Estimates for ideal, clean interfaces

{"compound": "tetragonal W2B(101)/hexagonal TaB2(0001) interface", "method": "surrogate r2SCAN+rVV10", "interfacial work of separation [J/m²]": 5.8}